# ML estimates for possibly hypothetical materials

Calculations on a WIr3/Si(110) stack, with segregated P with ML-r²SCAN yield an interfacial energy γ of 0.09 J m⁻².

Calculations on a HfW2/AlP(110) stack with ML-r²SCAN yield an interfacial energy γ of 0.83 J m⁻².